Machine-learning estimates, not calculations

crystal & system & functional & remark & energy of the 0/-1 transition below the conduction band bottom [eV] \\
\hline
4H-SiC & first-neighbour pair formed by Sc at a site normally held by C and Ga substituting for Si & ML-HSE06 & shallow levels aren't counted & 1.3 \\